Surrogate-model predictions

When PtTe(0001) (R-3m) covered by YGe(111) (Cmcm) is calculated with estimated r²SCAN+rVV10, the ideal work of separation (W_sep) is 1.05 J/m2.
When molybdenum dioxide (100) (P21/c) covered by tantalum nitride (11-20) (P-6m2) is calculated with estimated r²SCAN+rVV10, the ideal work of separation (W_sep) is 3.45 J/m2.
When Nb4O5(101) (P42/nmc) covered by zirconium nitride (100) (Fm-3m) is calculated with estimated r²SCAN+rVV10, the ideal work of separation (W_sep) is 2.12 J/m2.
We ran estimated r²SCAN+rVV10 on nickel diantimonide (010) (Pnnm) covered by Hf5Ge3(0001) (P63/mcm) and found that its ideal work of separation (W_sep) is 2.61 J/m2.
When R-3m NaTlO2(10-14) on Fm-3m CdO(100) is calculated with estimated r²SCAN+rVV10, the ideal work of separation (W_sep) is 1.49 J/m2.